# Surrogate-model predictions for materials that may not exist (not calculations)

Calculations on Ag2GeS3 (100) (Cmc2_1) on Cu2ZnSnS4 (001) (I-4) with ML-r2SCAN+rVV10 (remark: this method failed a lab check) yield an interfacial work of separation of 0.65 J/m².

Calculations on PtCoO2 (0001) (R-3m) on Mg (0001) (P6_3/mmc) with ML-r2SCAN+rVV10 (remark: this method failed a lab check) yield an interfacial work of separation of 5.61 J/m².

Calculations on InS (100) (Pnnm) on IrP3 (100) (Im-3) with ML-r2SCAN+rVV10 (remark: this method failed a lab check) yield an interfacial work of separation of 0.84 J/m².

Calculations on R-3c Al2O3(0001) on P4mm BaTiO3(100) with ML-r2SCAN+rVV10 (remark: this method failed a lab check) yield an interfacial work of separation of 2.05 J/m².

With ML-r2SCAN+rVV10, we obtain for PdHg (101) (P4/mmm) on MgO (100) (Fm-3m) (remark: this method failed a lab check) an interfacial work of separation of 0.71 J/m².

Calculations on LaSeF (0001) (P6_3/mmc) on TbVO4 (100) (I4_1/amd) with ML-r2SCAN+rVV10 (remark: this method failed a lab check) yield an interfacial work of separation of 0.84 J/m².

With ML-r2SCAN+rVV10, we obtain for Fm-3m MgO(100) on Pnma LaYO3(001) (remark: this method failed a lab check) an interfacial work of separation of 0.96 J/m².

Calculations on I-42d CaGeN2(110) on P-3m1 ZrSe2(0001), fit 2 with ML-r2SCAN+rVV10 (remark: this method failed a lab check) yield an interfacial work of separation of 0.44 J/m².